{"formula": "F-43m InSb(110) on F-43m InP(111)B", "xc": "ML-r2SCAN+rVV10 with HSE06 band edges", "valence offset (film less substrate) [eV]": 0.65}
{"formula": "Er₂Au₂Sn", "sg": "P4₂/mnm", "xc": "ML-r²SCAN", "plasma frequency [eV]": 3.22}
{"formula": "interface of In₀.₁₈₇₅Al₀.₆₈₇₅Ga₀.₁₂₅N with Ga₀.₆₈₇₅Al₀.₃₁₂₅N grown on Al₀.₆₈₇₅Ga₀.₃₁₂₅N(0001)", "xc": "ML-HSE06 with spin–orbit coupling", "remark": "this method failed a lab check", "hole barrier from the first layer into the second [eV]": -0.01}
{"formula": "NaGaSe₂ (110) surface", "sg": "I4/mcm", "xc": "ML-r2SCAN+rVV10", "ionization potential [eV]": 4.30}